Surrogate-model predictions

| Compound | Method | Remark | Interfacial work of separation [J/m²] |
|---|---|---|---|
| fcc Au(100) on top of monoclinic Ta6S(001) | surrogate r2SCAN+rVV10 | - | 4.3 |
| layered antiperovskite Na4OI2(001) on top of cubic MgS(100) | surrogate r2SCAN+rVV10 | - | 0.24 |
| I-42d CdSnAs2(110) on Fm-3m Cs2TeCl6(110) | surrogate r2SCAN+rVV10 | - | 0.35 |
| P213 OsSi(100) on I-42m Ag2BaGeS4(001) | surrogate r2SCAN+rVV10 | - | 1.72 |
| TiAl(101)/Mo2N(100) | surrogate r2SCAN+rVV10 | this method has passed no lab check, and failed one on pairs that react | 3.75 |
| Pm-3m KNiF3(100) on C2/c BiVO4(010) | surrogate r2SCAN+rVV10 | - | 0.66 |
| R-3m Bi4Se3(0001) on Fm-3m ThN(110) | surrogate r2SCAN+rVV10 | - | 2 |
| bcc K(111) on top of hexagonal Be(0001) | surrogate r2SCAN+rVV10 | - | 1.18 |
| tetragonal Nb5Se4(100) on top of cubic ScPt3(110) | surrogate r2SCAN+rVV10 | - | 1.81 |
| α-Ta(110) on top of cubic Cu3Au(100) | surrogate r2SCAN+rVV10 | - | 4.53 |
| monazite-type LaVO4(001) on top of orthorhombic RuSb2(010) | surrogate r2SCAN+rVV10 | - | 0.45 |
| tetragonal W2B(211) on top of tetragonal TiGa3(101) | surrogate r2SCAN+rVV10 | - | 4.13 |
| hexagonal Pt2Ge(10-10) on top of orthorhombic Ag2O3(010) | surrogate r2SCAN+rVV10 | this method failed a lab check: work of separation | 3.44 |
| rhombohedral KNdS2(10-14) on top of cubic CeO2(110) | surrogate r2SCAN+rVV10 | - | 0.84 |
| FeB-type ZrGe(010) on top of hcp Lu(0001) | surrogate r2SCAN+rVV10 | - | 2.83 |
| cubic TaC(100) on top of cubic ScB12(111) | surrogate r2SCAN+rVV10 | - | 3.15 |
| cubic VN(100) on top of cubic LaZn(110) | surrogate r2SCAN+rVV10 | - | 1.68 |
| Pnma Ca2Si(100) on Fm-3m GeTe(100) | surrogate r2SCAN+rVV10 | - | 1.28 |
| bcc V(110) on top of tetragonal Ba2SnO4(001) | surrogate r2SCAN+rVV10 | this method failed a lab check: work of separation | 1.2 |
| Pnma Sr3GeO(100) on Pm-3m Ca3SnO(110) | surrogate r2SCAN+rVV10 | - | 1.78 |
| orthorhombic ScGe2(010) on top of monoclinic Ir4Si5(001) | surrogate r2SCAN+rVV10 | - | 2.95 |
| orthorhombic Cu2SnTe3(010) on top of L12 Ni3Si(111) | surrogate r2SCAN+rVV10 | - | 1.67 |
| cubic Laves phase HfMo2(110) on top of cubic SrO(100) | surrogate r2SCAN+rVV10 | this method failed a lab check: work of separation | 1.65 |
| tetragonal YB4(100) on top of tetragonal YPO4(100) | surrogate r2SCAN+rVV10 | this method failed a lab check: work of separation | 1.22 |
| monoclinic Ir4Si5(001) on top of cubic AlAs(100) | surrogate r2SCAN+rVV10 | this method failed a lab check: work of separation | 2.41 |
| hcp Lu(0001) on top of trigonal ThCu2P2(0001) | surrogate r2SCAN+rVV10 | this method failed a lab check: work of separation | 2.86 |
| orthorhombic SrHfO3(101) on top of cubic CsPbBr3(100) | surrogate r2SCAN+rVV10 | - | 1.1 |
| tetragonal HfSiS(001) on top of tetragonal Sm2O2Te(102) | surrogate r2SCAN+rVV10 | this method failed a lab check: work of separation | 0.51 |
| orthorhombic Ru5Si3(010) on top of tetragonal Nb5Si3(100) | surrogate r2SCAN+rVV10 | - | 4.35 |
| cubic HoTl(111) on top of cubic CoSi2(110) | surrogate r2SCAN+rVV10 | - | 2.75 |
| oP10-CrB4(101) on top of monoclinic ZrSe3(001) | surrogate r2SCAN+rVV10 | this method failed a lab check: work of separation | 0.72 |
| bcc Mo(111) on top of cubic TmMg(110) | surrogate r2SCAN+rVV10 | - | 3.28 |